Neural-network predictions for real and hypothetical materials (not first-principles results)

When the Sr2AuN(0001) surface (R3m, #160) is calculated with ML-r²SCAN, the valence band maximum below the vacuum level is 3.99 eV. When PdCu5Si4 (P4mm) is calculated with ML-r²SCAN, the estimated bandgap is 0.00 eV. When Cr_Y in Y2Se3 (Fddd, #70) is calculated with ML-HSE (remark: further charges may be stable), the (0/−) level relative to the valence band maximum is 1.22 eV. We ran ML-r²SCAN with HSE06's shift on amorphous ZrO2-SiO2-HfO2-Ta2O5 (molar ratio 39.6:28.9:24.6:7) (remark: a learned potential made the glass; this method failed a lab check) and found that its estimated E_Tauc is 5.19 eV.